Rough figures, taken from calculations and perturbed at random

{"formula": "monoclinic hafnium oxide", "case": "substitutional Lu impurity at the Hf site neighboring a substitutional Y impurity at the Hf site", "xc": "approximate DFT-HSE06", "remark": "the host may rearrange around Lu_Hf–Y_Hf(+2); the host may rearrange around Lu_Hf–Y_Hf(+1)", "(2+/+) thermodynamic transition level above the valence band edge [eV]": -0.16}
{"formula": "4H-silicon carbide", "sg": "P63mc", "case": "silicon divacancy", "xc": "approximate DFT-HSE06", "remark": "v_Si–v_Si(0) can rearrange into a lower defect; v_Si can rearrange into a lower defect", "binding energy Eb (neutral pair from neutral constituents, positive = bound) [eV]": 0.55}